Estimates for ideal, clean interfaces

tetragonal Hf3Si2(100) on a NaCl-type NdSb(100) substrate by ML-predicted r2SCAN+rVV10 => ideal work of separation 1.9 J m⁻²
tetragonal PaAs2(001) on a monoclinic HfS3(001) substrate by ML-predicted r2SCAN+rVV10 (remark: this method failed a lab check: work of separation) => ideal work of separation 0.4 J m⁻²
tetragonal CuInSe2(101) on a tetragonal CuAlSe2(101) substrate by ML-predicted r2SCAN+rVV10 => ideal work of separation 0.9 J m⁻²
cubic BN(100) on a PbFCl-type LaSF(101) substrate by ML-predicted r2SCAN+rVV10 => ideal work of separation 1.7 J m⁻²
tetragonal Nb5Ge3(110) on a hexagonal TaS2(0001) substrate by ML-predicted r2SCAN+rVV10 => ideal work of separation 2.1 J m⁻²
tetragonal WSi2(001) on a tetragonal LaCuOS(001) substrate by ML-predicted r2SCAN+rVV10 (remark: this method failed a lab check: work of separation) => ideal work of separation 2.1 J m⁻²
Ti5Si3(10−10) covered by Pd(001) by ML-predicted r2SCAN+rVV10 (remark: this method has passed no lab check, and failed one on pairs that react) => ideal work of separation 4.8 J m⁻²
P63/mmc Zn(0001) on I4/mcm CuAl2(110) by ML-predicted r2SCAN+rVV10 => ideal work of separation 1.6 J m⁻²
L12 NbIr3(100) on a hexagonal TiB2(0001) substrate by ML-predicted r2SCAN+rVV10 => ideal work of separation 7.2 J m⁻²
orthorhombic Pd3S(111) on a hexagonal Ti2AlC(0001) substrate by ML-predicted r2SCAN+rVV10 => ideal work of separation 4.4 J m⁻²
hexagonal NiSb(10-10) on a rosiaite-type PbSb2O6(10-11) substrate by ML-predicted r2SCAN+rVV10 (remark: this method failed a lab check: work of separation) => ideal work of separation 0.7 J m⁻²
cubic NbN(100) on a bcc Mo(111) substrate by ML-predicted r2SCAN+rVV10 => ideal work of separation 3.1 J m⁻²
Pmmn Cu3Sn(100) on Fm-3m Rb2Se(111) by ML-predicted r2SCAN+rVV10 (remark: this method failed a lab check: work of separation) => ideal work of separation 0.4 J m⁻²
trigonal Ti2O(10-10) on a cubic Mo3Si(100) substrate by ML-predicted r2SCAN+rVV10 => ideal work of separation 5.4 J m⁻²
R-3m CuAlO2(01-12) on P-43m Cu3TaSe4(100) by ML-predicted r2SCAN+rVV10 => ideal work of separation 0.6 J m⁻²
fcc Cu(100) on an A15 Nb3Au(111) substrate by ML-predicted r2SCAN+rVV10 => ideal work of separation 3.5 J m⁻²
trigonal Ni2In3(01-11) on a CsCl-type PrHg(110) substrate by ML-predicted r2SCAN+rVV10 => ideal work of separation 1.9 J m⁻²
cubic ScAl3(110) on a cubic Yb(111) substrate by ML-predicted r2SCAN+rVV10 => ideal work of separation 1.9 J m⁻²
monoclinic Pt3Si(110) on a cubic LaRh2(111) substrate by ML-predicted r2SCAN+rVV10 => ideal work of separation 3.5 J m⁻²
cubic SrMg(110) on a tetragonal SrS2(001) substrate by ML-predicted r2SCAN+rVV10 (remark: this method failed a lab check: work of separation) => ideal work of separation 2.5 J m⁻²
C49 ZrSi2(010) on a cubic HfN(100) substrate by ML-predicted r2SCAN+rVV10 => ideal work of separation 2.8 J m⁻²
P21/c NdS2(010) on F-43m AlP(110) by ML-predicted r2SCAN+rVV10 => ideal work of separation 0.9 J m⁻²
tetragonal Sn(100) on a rhombohedral Zr3O(11-23) substrate by ML-predicted r2SCAN+rVV10 => ideal work of separation 2.8 J m⁻²
tetragonal TiAlN2(001) [rock salt (100)] on a hexagonal InN(10-10) substrate by ML-predicted r2SCAN+rVV10 (remark: this method failed a lab check: work of separation) => ideal work of separation 2.5 J m⁻²